Within ML-r²SCAN with HSE06 band edges, an Er₃Si₅/GaN(101̄0) stack (remark: this method failed a lab check; 4f levels left out) is found to have an n-SBH of 0.66 eV.
the (201) AlPa₂C₂ surface (Pnma) was studied in ML-r²SCAN, where its work function Φ equals 3.00 eV.
Zn₃Pr₄P₅ (P2/m) was studied in ML-r²SCAN, where its compression modulus equals 82 GPa.
Within ML-r²SCAN, SrThCo10 (P6/mmm) is found to have an estimated band gap of 0.00 eV.
2L-MgBr₂ was studied in ML-r²SCAN+rVV10 (remark: this method failed a lab check), where its reversible work of separation per unit interface area equals 0.175 J/m^2.
an ErSb/β-Ga₂O₃(010) stack was studied in ML-r²SCAN, where its interfacial energy equals -1.59 J/m^2.
NaAl₂Sr₆ (C2/m) was studied in ML-HSE06, where its estimated band gap equals 0.00 eV.
ordered Ba₀.₅Ca₀.₅Sn (Pmma) was studied in ML-r²SCAN, where its estimated band gap equals 0.00 eV.